Task: estimate the ML-r²SCAN+rVV10 result for amorphous Ni77Y14Al9 oxide (remark: a learned potential made the glass).
Answer: Young modulus 108 GPa

Task: estimate the ML-r²SCAN result for Zn deposited on α-Ga2O3 (0001).
Answer: energy per unit interface area 0.72 J/m2

Q: What does ML-r²SCAN+rVV10 give for BiBa4AsO in I4mm?
A: The mh* is 0.33 m_e.

Task: estimate the ML-HSE result for IrZn2Sb (iridium zinc antimonide) in P-3m1.
Answer: predicted band-gap energy 0.00 eV

Q: What does ML-r²SCANh give for RuLu2La2Se2O7 in Pnma?
A: The predicted band-gap energy is 1.41 eV.

Q: What does ML-r²SCAN+rVV10 give for the (0 1 3) surface plane of intermetallic FeCoPt2 in Pmma?
A: The surface energy is 2.31 J/m2.

Task: estimate the ML-r²SCAN+rVV10 result for H5C2Se2Br3O5 in P-1.
Answer: mh* 3.19 m_e

Task: estimate the ML-r²SCAN result for Rb4Tm2Ni6S11 (rubidium thulium nickel sulfide) in Fmmm.
Answer: mh* 3.9 m_e

Task: estimate the ML-r²SCAN result for amorphous Fe40Al46W14 (remark: a learned potential made the glass).
Answer: mass density (ρ) 7.21 g/cm3

Q: What does ML-r²SCAN give for La3As6PdPt3Rh2 in P-4m2?
A: The modulus of rigidity is 41.5 GPa.

Q: What does ML-r²SCAN give for intermetallic Zr3Ru2Pt in P4/mmm?
A: The plasma frequency is 4.92 eV.

Q: What does ML-r²SCAN give for the (1 0 0) surface plane of Cu6Sb3WF13 in I4mm?
A: The E_ads(S) from r2SCAN is -0.55 eV.

Q: What does ML-HSE06 + spin-orbit coupling give for the In0.125Ga0.875As0.1875Sb0.8125/Al0.875Ga0.125Sb interface, pseudomorphic on GaAs(001) (remark: this method failed a lab check)?
A: The valence band offset ΔEv (positive if lower in Al0.875Ga0.125Sb) is 0.30 eV.

Q: What does ML-HSE06 + spin-orbit coupling give for the Zn0.5Cd0.5Se/AlAs0.875Sb0.125 interface, pseudomorphic on InP(001) (remark: this method failed a lab check)?
A: The valence band offset ΔEv (positive if lower in AlAs0.875Sb0.125) is -0.72 eV.

Task: estimate the ML-RPBE result for the (110) surface of LiNiMgO4 in Cmcm.
Answer: RPBE-calculated chlorine adsorption energy ΔE_Cl* 0.26 eV

Q: What does ML-r²SCAN+rVV10 give for amorphous 96.4SiO2-3.6Ta2O5 (mol%) (remark: a learned potential made the glass)?
A: The E_form is -2.99 eV per atom.

Q: What does ML-r²SCAN give for Sr9Y2O12 (strontium yttrium oxide) in Cmmm (absolute temperature 300 K)?
A: The kL (no isotope scattering) is 5.8 W/m·K.

Q: What does ML-r²SCAN+rVV10 give for the Ru2PSe2 homobilayer (remark: this method failed a lab check)?
A: The work of adhesion is 0.448 J/m2.

Q: What does ML-r²SCAN+rVV10 with HSE06 band edges give for Cu(001) on InTaO4(010) (wolframite structure)?
A: The Ec − EF at the interface is 1.85 eV.

Task: estimate the ML-r²SCAN result for AuScTe2 (gold scandium telluride) in P2_1/c.
Answer: r2SCAN-calculated ε_inf 13.5

Q: What does ML-r²SCAN give for the (0001) surface plane of intermetallic Sr2Rh3Hg in R-3m?
A: The work function Φ is 2.46 eV.

Q: What does ML-HSE give for Co on Sn's site in BaSn2O3 in C2/c (remark: further charges may be stable)?
A: The acceptor ionization energy (0/-1) is 1.50 eV.

Q: What does ML-r²SCAN give for Ag2SiSe3 in P2_1/c?
A: The compression modulus is 35.2 GPa.

Task: estimate the ML-r²SCAN with HSE06 band edges result for the V_Te defect in Ag3TaTe4 (silver tantalum telluride) in P-43m (at the defect's most favorable μ limit) (remark: further charges may be stable).
Answer: midgap formation energy 2.51 eV